{"compound": "BiGaO3", "space_group": "Pnma", "method": "ML-r²SCAN", "hole Fröhlich coupling constant": 3.4}